Surrogate-model predictions

## film of B2 TmTl(111) on hexagonal TaB2(10-12)
estimated r2SCAN+rVV10 results
work of separation (WoS): 2.98 J m-2

## film of D019 Ti3Al(10-10) on cubic Rb2S(111)
estimated r2SCAN+rVV10 results
remark: this method failed a lab check: work of separation
work of separation (WoS): 1.06 J m-2

## Fd-3m MgAl2O4(100) on Pbca PdSe2(001)
estimated r2SCAN+rVV10 results
work of separation (WoS): 0.56 J m-2

## film of monoclinic Nb2Se(100) on monoclinic GdNbO4(110)
estimated r2SCAN+rVV10 results
remark: this method failed a lab check: work of separation
work of separation (WoS): 1.15 J m-2

## film of hexagonal Mo2GaC(10-12) on hexagonal GaS(0001)
estimated r2SCAN+rVV10 results
remark: this method failed a lab check: work of separation
work of separation (WoS): 0.75 J m-2

## P63/mmc ScTe(10-10) on P-3m1 Li2CeP2(0001)
estimated r2SCAN+rVV10 results
remark: this method failed a lab check: work of separation
work of separation (WoS): 0.34 J m-2

## film of tetragonal Ti5Si4(100) on orthorhombic PtGe2(101)
estimated r2SCAN+rVV10 results
work of separation (WoS): 2.97 J m-2

## R-3m Ba3Nb2O8(01-12) on Fd-3m CoCr2O4(110)
estimated r2SCAN+rVV10 results
work of separation (WoS): 1.67 J m-2